Estimated by a model fitted to DFT

{"formula": "CsCl-type YbIn (111) on rhombohedral Ti2O3 (11-20)", "xc": "estimated r2SCAN+rVV10", "work of separation [J/m²]": 1.73}
{"formula": "monoclinic Hf2Te (100) on cubic CsAu (110)", "xc": "estimated r2SCAN+rVV10", "remark": "this method failed a lab check: work of separation", "work of separation [J/m²]": 1}
{"formula": "rock-salt TbAs (100) on tetragonal MgSiAs2 (101)", "xc": "estimated r2SCAN+rVV10", "remark": "this method failed a lab check: work of separation", "work of separation [J/m²]": 0.93}
{"formula": "P-6m2 MoP(10-10) on F-43m TbNiSb(100)", "xc": "estimated r2SCAN+rVV10", "remark": "this method failed a lab check: work of separation", "work of separation [J/m²]": 2.47}
{"formula": "hexagonal ZrB2 (0001) on orthorhombic SrZrO3 (001)", "xc": "estimated r2SCAN+rVV10", "remark": "this method failed a lab check: work of separation", "work of separation [J/m²]": 2.25}
{"formula": "orthorhombic Sr3As4 (110) on hexagonal InN (11-20)", "xc": "estimated r2SCAN+rVV10", "work of separation [J/m²]": 1.39}
{"formula": "orthorhombic Pb2OClF (001) on hexagonal InGaO3 (11-20)", "xc": "estimated r2SCAN+rVV10", "work of separation [J/m²]": 0.83}
{"formula": "wurtzite-type BeO (11−20)/Zr (0001) interface", "xc": "estimated r2SCAN+rVV10", "remark": "this method failed a lab check: a work of adhesion's change between two substrates", "work of separation [J/m²]": 1.32}
{"formula": "F-43m AlP(110) on Pm-3m KZnF3(100)", "xc": "estimated r2SCAN+rVV10", "work of separation [J/m²]": 1.62}
{"formula": "hexagonal TaSi2 (10-11) on tetragonal HfSiS (001)", "xc": "estimated r2SCAN+rVV10", "work of separation [J/m²]": 1}
{"formula": "I41/amd ThSiO4(110) on Pna21 MgSiN2(100)", "xc": "estimated r2SCAN+rVV10", "work of separation [J/m²]": 1.45}
{"formula": "hexagonal Pm (0001) on hexagonal perovskite Ba5Nb4O15 (0001)", "xc": "estimated r2SCAN+rVV10", "remark": "this method failed a lab check: work of separation", "work of separation [J/m²]": 1.7}